{"formula": "crystalline TaVN₂/HfO₂, interfacial oxygen 4.5 nm⁻²", "xc": "ML-DFT-r2SCAN", "remark": "a learned potential made the glass; this method failed a lab check", "effective metal work function [eV]": 4.90}